Estimated by a model fitted to DFT

When Ti₃InN(110)/SnF₄(001) is calculated with ML-predicted r²SCAN+rVV10 (remark: this method failed a lab check: work of separation), the ideal work of separation (W_sep) is 4.9 J/m2. We ran ML-predicted r²SCAN+rVV10 on TiN(100)/cubic GeTe(110) (remark: this method failed a lab check: work of separation) and found that its ideal work of separation (W_sep) is 0.9 J/m2. We ran ML-predicted r²SCAN+rVV10 on BaCu₂O₂(100)/MgBe₂N₂(0001) and found that its ideal work of separation (W_sep) is 1 J/m2. We ran ML-predicted r²SCAN+rVV10 on Fm-3m Rh(111) on Pm-3m SmRh(111) and found that its ideal work of separation (W_sep) is 3.8 J/m2. We ran ML-predicted r²SCAN+rVV10 on Ag₂F(101̄0)/Nd₂O₂S(0001) (remark: this method failed a lab check: work of separation) and found that its ideal work of separation (W_sep) is 1.3 J/m2. We ran ML-predicted r²SCAN+rVV10 on AgInS₂(101)/CuScS₂(112̄0) and found that its ideal work of separation (W_sep) is 0.9 J/m2. When V₃Sn(100)/rhombohedral Al₂O₃(011̄2) is calculated with ML-predicted r²SCAN+rVV10 (remark: this method failed a lab check: work of separation), the ideal work of separation (W_sep) is 2.2 J/m2. We ran ML-predicted r²SCAN+rVV10 on Gd₂BiO₂(101)/Sr(0001) and found that its ideal work of separation (W_sep) is 1.6 J/m2. When Pm-3m ZrRu(110) on Fm-3m Ir(111) is calculated with ML-predicted r²SCAN+rVV10, the ideal work of separation (W_sep) is 5.1 J/m2. When Pm-3m MgAu(100) on Fm-3m Ag(111) is calculated with ML-predicted r²SCAN+rVV10, the ideal work of separation (W_sep) is 2.1 J/m2. We ran ML-predicted r²SCAN+rVV10 on Au(001) on top of La-terminated La₂SiO₅(010) (X1 oxyorthosilicate structure) (remark: this method failed a lab check: a work of adhesion's change between two substrates) and found that its separation work is 0.8 J/m2. We ran ML-predicted r²SCAN+rVV10 on WSi₂(110)/BaO₂(001) (remark: this method failed a lab check: work of separation) and found that its ideal work of separation (W_sep) is 2.3 J/m2. When Ti₃AlN(100)/BiSe₂(100) is calculated with ML-predicted r²SCAN+rVV10 (remark: this method failed a lab check: work of separation), the ideal work of separation (W_sep) is 2.9 J/m2. We ran ML-predicted r²SCAN+rVV10 on MgGeO₃(110)/tetragonal ZrO₂(001) and found that its ideal work of separation (W_sep) is 1.1 J/m2. We ran ML-predicted r²SCAN+rVV10 on InN(112̄0)/LaCuO₂(011̄2) and found that its ideal work of separation (W_sep) is 1 J/m2. When SrCuAs(0001)/Xe(111) is calculated with ML-predicted r²SCAN+rVV10, the ideal work of separation (W_sep) is 0.3 J/m2. We ran ML-predicted r²SCAN+rVV10 on CaHBr(001)/InP(100) and found that its ideal work of separation (W_sep) is 0.2 J/m2. We ran ML-predicted r²SCAN+rVV10 on ZnSe(110)/NaH(100) and found that its ideal work of separation (W_sep) is 0.5 J/m2. When Ga(010) on LiCl(001) (rock salt structure) is calculated with ML-predicted r²SCAN+rVV10 (remark: this method failed a lab check: a work of adhesion's change between two substrates), the separation work is 0.3 J/m2. When Pn-3m Ag2O(110) on F-43m AlAs(110) is calculated with ML-predicted r²SCAN+rVV10, the ideal work of separation (W_sep) is 2.2 J/m2. We ran ML-predicted r²SCAN+rVV10 on ZrTe(101̄0)/Al(111) and found that its ideal work of separation (W_sep) is 0.6 J/m2. When P63/mmc Mg(0001) on Pm-3m TmMg(100) is calculated with ML-predicted r²SCAN+rVV10, the ideal work of separation (W_sep) is 1.7 J/m2. When Pm-3m Ni3Si(110) on Fm-3m Rb2O(111) is calculated with ML-predicted r²SCAN+rVV10 (remark: this method failed a lab check: work of separation), the ideal work of separation (W_sep) is 0.7 J/m2. We ran ML-predicted r²SCAN+rVV10 on I4/mcm W5Si3(100) on P63/mmc Ru(0001) and found that its ideal work of separation (W_sep) is 3.5 J/m2.